Estimates, from a fitted model

# ML-estimated volume per atom [Å³]; ML-estimated highest phonon frequency [cm⁻¹]; ML-estimated thermal conductivity [W/mK]
Cs4Cu6S5: 28.7, 408, 0.76
MgSnPt2: 16.48, 251, 50
K₃AuS₂: 31.5, 343, 1.30
GeNbSc: 18.57, 282, 15.2
MnSnGe: 17.86, 229, 10.1
Ca₂Y₂TiGe₄O₁₆: 13.04, 895, 2.02
CuF₂Cl₄O₂: 18.87, 929, 1.37
LaLi₃N₂: 12.68, 616, 3.02